# Predictions of a model fitted to DFT

Task: estimate the ML model of a learned potential result for a-Si₀.₈Y₀.₂O₁.₄₇₈N₀.₂₈₁.
Answer: density 2.97 g cm⁻³

Q: What does an ML model of a learned potential give for a-(SiO₂)₀.₇₆(SrO)₀.₂₄?
A: The density is 2.80 g cm⁻³.

Q: What does an ML model of a learned potential give for a-Si₀.₇₆La₀.₁₄Al₀.₁O₁.₃₆₇N₀.₃₄₂?
A: The density is 3.12 g cm⁻³.

Q: What does an ML model of a learned potential give for a-As₇Sb₇Se₈₆?
A: The density is 4.33 g cm⁻³.

Q: What does an ML model of a learned potential give for amorphous La52Y36Si12 oxide?
A: The density is 5.38 g cm⁻³.

Task: estimate the ML model of a learned potential result for a-Si₀.₅₆Ta₀.₄₄O₁.₂₀₄N₀.₆₇₇.
Answer: density 5.01 g cm⁻³

Q: What does an ML model of a learned potential give for amorphous Al38La37Se25 oxide?
A: The density is 4.60 g cm⁻³.

Q: What does an ML model of a learned potential give for amorphous Ge23Ga9Te56Se12?
A: The density is 5.16 g cm⁻³.